Neural-network predictions

formula  space group  method  E_form [eV atom⁻¹]
sodium zinc chloride NaZnCl3  #15  ML-r²SCAN+rVV10  -1.68